1. CuTe on Si(111): ML-r²SCAN interfacial energy γ 0.31 J/m^2
2. CuAl contact on InAlAs2(001): ML-r²SCAN interfacial energy γ 0.99 J/m^2